{"formula": "CaNi₁₀P₆(100) slab", "sg": "Pnma", "xc": "an ML model of the study of adsorption in HSE06+D4 (starting from r2SCAN's structures)", "HSE06-D4 adsorption energy of CH₃ [eV]": 0.11}
{"formula": "Re₄Co₃Ru(10-11) slab", "sg": "P-6m2", "xc": "ML-RPBE", "E_ads(N) from RPBE [eV]": -1.36}